Estimates, from a fitted model

Table. ML-estimated Knoop hardness [GPa].
Ti0.9W0.1C [Fm-3m, cubic] | 32
platinum carbide | 7.9
ZrAsSe | 4.5
ScNi3B0.54C0.46 | 9
CuAsRh [P4/nmm, tetragonal] | 3.2
Zr2Pt4BAu2 | 5.5
LiZnAsO3 [Cc, monoclinic] | 3.6
Ta0.73Co0.27 [R-3m, rhombohedral] | 11
TcPt | 4.2
As0.2Co0.89Fe0.08Ir0.03P1.8 | 13
FeAlCoNi | 3.5
Hf3SnS8 [Pbcn, orthorhombic] | 3.1
ScNi3N | 7.5
Ba0.6Sr0.4O | 3.9
ZrTi2Cu2Pd2As4 | 5.0
TiAgTlO3 [Cmcm, orthorhombic] | 3.1